Rough figures, taken from calculations and perturbed at random

## HfZrO4 in Pc, first-neighbour pair formed by substitutional W on the Hf site and a vacancy on the Hf sublattice, an ordered alloy
approximate HSE06 results
remark: some electrons of W_Hf–v_Hf(-7) may be the host's own; W_Hf–v_Hf(-7) may not be converged; W_Hf–v_Hf can rearrange into a lower defect; some electrons of W_Hf(-6) may be the host's own; W_Hf(-6) may not be converged; the host may rearrange around W_Hf(-6); v_Hf can rearrange into a lower defect; a level of W_Hf–v_Hf may be missing
binding energy for E_F pinned at the conduction band's bottom: -1.63 eV

## hexagonal GeO2, Mg_Ge substitution
approximate HSE06 results
-1/-2 thermodynamic level (from VBM): 2.58 eV

## α-Al2O3, first-neighbour pair formed by the V_O defect and substitutional Y on the Al site
approximate HSE06 results
binding energy, neutral complex from neutral partners: 1.32 eV

## zinc-blende AlAs, mobile interstitial Ta, q = +2, unpaired electrons: 3
approximate r2SCAN results
remark: If the spin changes on the way, to 1 unpaired electrons, the barrier in r2SCAN could be as low as 2.27 eV; If the spin changes on the way, to 1 unpaired electrons, the barrier in HSE06 could be as low as 2.34 eV
migration barrier (in all three dimensions): 2.78 eV

## HfSiO4 in I41/amd, P on Si's site next to a vacancy of Si
approximate HSE06 results
remark: P_Si–v_Si(+1) can rearrange into a lower defect; P_Si–v_Si can rearrange into a lower defect
+1/0 level relative to the VBM: 1.81 eV

## HfO2 in Pca21, interstitial N in charge state -3, polar orthorhombic
approximate r2SCAN results
remark: r2SCAN's barrier changed by -0.35 eV from the smaller supercell to the larger, so it may not be converged in the cell's size
migration barrier (along [0 0 1]): 1.62 eV

## wurtzite AlN in P63mc, Hf at a site normally held by Al directly beside the N monovacancy
approximate HSE06 results
0/-1 level relative to the VBM: 4.17 eV

## zinc-blende InP, interstitial Sb atom [+1]
approximate r2SCAN results
kinetic barrier to long-range diffusion (in all three dimensions): 1.44 eV